Machine-learning estimates, not calculations

ML-estimated HSE06 predicts that Si on Y's site next to Zn on Y's site in bixbyite Y2O3 (remark: shallow levels aren't counted) has a transition level above valence band (+2/+1) of 0.86 eV. ML-HSE06 predicts that the first-neighbour pair formed by the C-on-B substitution and F substituting for N in h-BN (P63/mmc) has an association energy for C_B(0) + F_N(-1) → C_B–F_N(-1) of 3.06 eV.